A fitted model's guesses for real and hypothetical materials (not calculations):

- HfPt$_{3}$ in Pm$\bar{3}$m, (100)-oriented surface: ML-r²SCAN work function 4.76 eV
- BiSnSe3 in P21/m, (100) surface: ML-r2SCAN+rVV10 work function 5.06 eV
- CrMnPtZn in F$\bar{4}$3m, (110)-oriented surface: ML-r²SCAN work function 4.56 eV
- Ni5InSi in P4/mmm, (201) surface: ML-r²SCAN work function 4.60 eV
- HgPt in P6$_{3}$/mmc, (10$\bar{1}$1)-oriented surface: ML-r²SCAN work function 4.74 eV
- Be$_{2}$MnTa$_{2}$ in P4/mbm, (100)-oriented surface: ML-r²SCAN work function 4.20 eV
- BTb$_{3}$Ti$_{4}$ in Pm$\bar{3}$m, (110)-oriented surface: ML-r²SCAN work function 3.06 eV
- FeO$_{6}$Pt$_{2}$ in P$\bar{3}$1m, (0001)-oriented surface: ML-r²SCAN work function 6.72 eV